Surrogate-model predictions

[ML-predicted r2SCAN+rVV10] orthorhombic InGaN₂(110) [wurtzite (10-10)] covered by high-temperature BaGeO₃(001): interfacial work of separation = 1.47 J/m²
[ML-predicted r2SCAN+rVV10] cubic AuZn(111) covered by A15 Nb₃Au(111): interfacial work of separation = 3.79 J/m²
[ML-predicted r2SCAN+rVV10] P63/m Si3N4(10-10) on F-43m SiGe(110): interfacial work of separation = 2.2 J/m²
[ML-predicted r2SCAN+rVV10] trigonal TiS₂(0001) covered by hexagonal ZrB₂(101̄1) (remark: this method failed a lab check: work of separation): interfacial work of separation = 1.7 J/m²
[ML-predicted r2SCAN+rVV10] tetragonal RbAlF₄(001) covered by trigonal CdAs₂O₆(101̄0): interfacial work of separation = 0.41 J/m²
[ML-predicted r2SCAN+rVV10] orthorhombic CuSe₂(010) covered by FeB-type TiB(001): interfacial work of separation = 3.28 J/m²
[ML-predicted r2SCAN+rVV10] F-43m BeTe(111)B on Fm-3m Li2S(111): interfacial work of separation = 0.73 J/m²
[ML-predicted r2SCAN+rVV10] orthorhombic CsCuO(110) covered by CuAu-type NbIr(101) (remark: this method failed a lab check: work of separation): interfacial work of separation = 0.66 J/m²
[ML-predicted r2SCAN+rVV10] face-centered cubic Pd(111) covered by orthorhombic Cu₂SnTe₃(101): interfacial work of separation = 2.26 J/m²
[ML-predicted r2SCAN+rVV10] hexagonal WC(112̄0) covered by cubic V₃Ge(111): interfacial work of separation = 5.09 J/m²
[ML-predicted r2SCAN+rVV10] tetragonal CdZnTe₂(100) [zincblende (110)] covered by face-centered cubic Au(100) (remark: this method failed a lab check: work of separation): interfacial work of separation = 1.08 J/m²
[ML-predicted r2SCAN+rVV10] trigonal PtSe₂(0001) covered by hexagonal MgB₂(101̄0): interfacial work of separation = 1.16 J/m²